Estimated by a model fitted to DFT

According to estimated r2SCAN+rVV10, Cs₂HgO₂(001) deposited on Ge(110) has a separation work of 0.29 J/m^2.
At the estimated r2SCAN+rVV10 level, YTaO₄(010) deposited on SrO(100) shows a separation work of 0.5 J/m^2.
According to estimated r2SCAN+rVV10, Al(111) deposited on BaBr₂(100) (remark: this method failed a lab check: work of separation) has a separation work of 0.29 J/m^2.
At the estimated r2SCAN+rVV10 level, Tc(101̄1) deposited on PtSn₂(110) shows a separation work of 3.2 J/m^2.
According to estimated r2SCAN+rVV10, NiSb₂(010) deposited on BaMg₂As₂(0001) (remark: this method failed a lab check: work of separation) has a separation work of 0.82 J/m^2.
According to estimated r2SCAN+rVV10, I4/m Ti5Se4(110) on P2/c InTaO4(010) (remark: this method failed a lab check: work of separation) has a separation work of 1.26 J/m^2.
According to estimated r2SCAN+rVV10, Pt₂Si₃(0001) deposited on Bi(011̄2) has a separation work of 1.49 J/m^2.
According to estimated r2SCAN+rVV10, cubic ZnS(110) deposited on Ar(111) has a separation work of 0.14 J/m^2.
According to estimated r2SCAN+rVV10, MnPt(110) deposited on RbSmO₂(101̄4) (remark: this method failed a lab check: work of separation) has a separation work of 1.37 J/m^2.
At the estimated r2SCAN+rVV10 level, CaAgP(101̄0) deposited on RbSmO₂(0001) shows a separation work of 0.42 J/m^2.
According to estimated r2SCAN+rVV10, RbSmO₂(0001) deposited on BiPO₄(101̄0) has a separation work of 0.55 J/m^2.
At the estimated r2SCAN+rVV10 level, Nb₂GaC(101̄0) deposited on tetragonal GeO₂(100) (remark: this method failed a lab check: work of separation) shows a separation work of 1.63 J/m^2.
According to estimated r2SCAN+rVV10, Pt₂Ge₃(201) deposited on fcc Co(100) has a separation work of 3.49 J/m^2.
According to estimated r2SCAN+rVV10, Na₂HgO₂(001) deposited on ZrS₂(0001) has a separation work of 0.39 J/m^2.
At the estimated r2SCAN+rVV10 level, NbGa₃(112) deposited on LaBO₃(100) (remark: this method failed a lab check: work of separation) shows a separation work of 1.04 J/m^2.
At the estimated r2SCAN+rVV10 level, CuInTe₂(110) deposited on SiC(110) (F4̄3m) shows a separation work of 1.44 J/m^2.
At the estimated r2SCAN+rVV10 level, PtAl(110) deposited on TiAl₃(001) shows a separation work of 3.58 J/m^2.
According to estimated r2SCAN+rVV10, Ni₃Se₂(112̄0) deposited on Nb₂C(011) has a separation work of 3.59 J/m^2.
At the estimated r2SCAN+rVV10 level, BiF₃(101) deposited on SrMg₂Sb₂(0001) shows a separation work of 0.9 J/m^2.
At the estimated r2SCAN+rVV10 level, Pd(110) deposited on Mo(100) shows a separation work of 5.22 J/m^2.
At the estimated r2SCAN+rVV10 level, Ti₃AlC₂(0001) deposited on LaPt₂(111) shows a separation work of 3.59 J/m^2.
At the estimated r2SCAN+rVV10 level, Cu(111) deposited on AlGaAs₂(100) [zincblende (110)] (remark: this method failed a lab check: work of separation) shows a separation work of 1.74 J/m^2.
At the estimated r2SCAN+rVV10 level, fcc Co(100) deposited on LaOS(111) (remark: this method failed a lab check: work of separation) shows a separation work of 1.22 J/m^2.
According to estimated r2SCAN+rVV10, Fd-3m LiGa(110) on R-3c LaAlO3(11-20) (remark: this method failed a lab check: work of separation) has a separation work of 1.06 J/m^2.